Rough figures, taken from calculations and perturbed at random

Calculations on a P atom occupying a N site in wurtzite GaN with approximate HSE06 yield an energy of the +1/0 transition above the valence band top of -0.25 eV.
With approximate HSE06, we obtain for the H_i defect adjacent to the V_N defect in β-Si3N4 (remark: the host may rearrange around v_N–H_i(0)) an energy of the +2/0 transition above the valence band top of 1.84 eV.
With approximate HSE06, we obtain for one Si atom in place of a host Hf atom adjacent to Sc at a site normally held by Hf in monoclinic HfO2 (remark: the host may rearrange around Sc_Hf–Si_Hf(+1)) a location of ε(+1/0) above the valence band edge of 0.78 eV.
Calculations on C at an interstitial site paired with substitutional Si on the C site at nearest-neighbour distance in 4H-SiC with approximate HSE06 (remark: Si_C–C_i(+4) has rearranged away from the named sites; Si_C–C_i(+4) may not be converged; Si_C–C_i(+2) has rearranged away from the named sites) yield a transition level above valence band (+4/+2) of 1.5 eV.
Calculations on Sr on the Zr sublattice adjacent to the La_Zr substitutional defect in monoclinic ZrO2 (P21/c) with approximate HSE06 (remark: the host may rearrange around La_Zr–Sr_Zr(-1)) yield a transition level above valence band (-1/-3) of 1.88 eV.
Calculations on C on As's site next to a vacancy of B in zinc-blende BAs with approximate HSE06 yield a thermodynamic charge transition level (-1/-2) from the valence band of 0.96 eV.
Calculations on Be on Al's site next to a vacancy of N in wurtzite AlN with approximate HSE06 yield a +2/+1 thermodynamic level (from VBM) of 1.68 eV.
Calculations on the first-neighbour pair formed by the Al-on-Ga substitution and Be at a site normally held by Ga in beta-Ga2O3 with approximate HSE06 yield a ε(0/-1) − E_V of 1.29 eV.
Calculations on a complex of the oxygen vacancy and a vacant oxygen site in HfZrO4 (Pc) (an ordered alloy) with approximate HSE06 yield a +4/+2 level relative to the VBM of 3.86 eV.
With approximate HSE06, we obtain for a F_O substitution next to substitutional Ge on the Al sublattice in α-Al2O3 a E(+2/0) − E_VBM of 4.91 eV.
Calculations on Si on B's site next to Si on B's site in hexagonal BN with approximate HSE06 (remark: Si_B–Si_B(-2) has rearranged away from the named sites) yield a 0/-2 level, VBM-referenced of 4.38 eV.
Calculations on C on N's site next to O on N's site in Si2N2O (Cmc21) with approximate HSE06 (remark: C_N–O_N(0) has rearranged away from the named sites) yield a position of the 0/-2 level above the VBM of 5.57 eV.